Estimates from a network trained on simulations:

When H in an interstitial position in Ge1 In2 Se1 (I$\bar{4}$2d) is calculated with ML-r2SCAN+rVV10 with HSE06 band edges (remark: further charges may be stable), the ε(1+/0) − E$_{v}$ is 0.46 eV.